Machine-learning estimates, not calculations

orthorhombic Cr3C2(001)/orthorhombic La3TaO7(100)
functional: ML-r²SCAN+rVV10
remark: this method failed a lab check: work of separation
work of interfacial separation: 1.4 J/m²

R32 Ni3Se2(10-11) on P6222 NbSi2(0001)
functional: ML-r²SCAN+rVV10
work of interfacial separation: 2.5 J/m²

Zr(0001) on C(110) (diamond structure)
functional: ML-r²SCAN+rVV10
remark: this method failed its lab check
work of separation (WoS): 5.66 J/m²

Pm-3m ThTe(110) on F-43m GaAs(100)
functional: ML-r²SCAN+rVV10
remark: this method failed a lab check: work of separation
work of interfacial separation: 1.57 J/m²